Output of a DFT surrogate for materials that may not exist:

amorphous 33.3Bi2O3-45.3SiO2-21.3SnO2 (mol%)
functional: ML-r²SCAN+rVV10
remark: a learned potential made the glass
E: 62 GPa

amorphous P82La18 oxynitride with 20% N
functional: ML-r²SCAN+rVV10
remark: a learned potential made the glass
E: 70 GPa

amorphous B60C26Si9O5 (ρ = 2.273 g/cm³)
functional: ML-r²SCAN+rVV10
remark: a learned potential made the glass
E: 237 GPa

amorphous Si85Al15 oxynitride with 77% N
functional: ML-r²SCAN+rVV10
remark: a learned potential made the glass
E: 220 GPa

amorphous As65Ge12Se23
functional: ML-r²SCAN+rVV10
remark: a learned potential made the glass
E: 25.6 GPa

amorphous P38Sn21Se41
functional: ML-r²SCAN+rVV10
remark: a learned potential made the glass
E: 24.7 GPa

amorphous Hf66Ti20Fe8Sc6 oxide
functional: ML-r²SCAN+rVV10
remark: a learned potential made the glass
E: 140 GPa

amorphous 79.5CaO-17.5La2O3-3B2O3 (mol%)
functional: ML-r²SCAN+rVV10
remark: a learned potential made the glass
E: 69 GPa

amorphous P85Si9Y6
functional: ML-DFT-r2SCAN
remark: a learned potential made the glass; the modulus is about 15% above a fully relaxed glass's
E: 48.6 GPa

amorphous 66.3ZrO2-20.5Bi2O3-13.3TeO2 (mol%)
functional: ML-r²SCAN+rVV10
remark: a learned potential made the glass
E: 79 GPa

amorphous Si39C38N23 (ρ = 2.965 g/cm³)
functional: ML-r²SCAN+rVV10
remark: a learned potential made the glass
E: 289 GPa

amorphous Hf46Nb33Ti21 oxide
functional: ML-r²SCAN+rVV10
remark: a learned potential made the glass
E: 115 GPa

amorphous C42H58 (ρ = 1.698 g/cm³)
functional: ML-r²SCAN+rVV10
remark: a learned potential made the glass
E: 78 GPa

amorphous La65Al18Nb17 oxide
functional: ML-r²SCAN+rVV10
remark: a learned potential made the glass
E: 85 GPa

amorphous Ge50Te31Se19
functional: ML-r²SCAN+rVV10
remark: a learned potential made the glass
E: 29.9 GPa

amorphous Zn0.73Hf0.27O0.622N0.432
functional: ML-r²SCAN+rVV10
remark: a learned potential made the glass
E: 111 GPa

amorphous Si50Se30S20
functional: ML-r²SCAN+rVV10
remark: a learned potential made the glass
E: 31.8 GPa

Cu81Ta14B5 glass
functional: ML-DFT-r2SCAN
remark: a learned potential made the glass; the modulus is about 15% above a fully relaxed glass's
E: 102 GPa

amorphous 68.5PbO-21GeO2-10.5B2O3 (mol%)
functional: ML-r²SCAN+rVV10
remark: a learned potential made the glass
E: 33.8 GPa

amorphous Hf36As37Te27
functional: ML-r²SCAN+rVV10
remark: a learned potential made the glass
E: 53 GPa

amorphous Zn87Ti13 oxide
functional: ML-r²SCAN+rVV10
remark: a learned potential made the glass
E: 92 GPa

amorphous La46Si41Ti13 oxide
functional: ML-r²SCAN+rVV10
remark: a learned potential made the glass
E: 79 GPa

amorphous Si0.75Hf0.25O1.556N0.296
functional: ML-r²SCAN+rVV10
remark: a learned potential made the glass
E: 95 GPa

Fe72B13Co7Si8 glass
functional: ML-DFT-r2SCAN
remark: a learned potential made the glass; the modulus is about 15% above a fully relaxed glass's
E: 165 GPa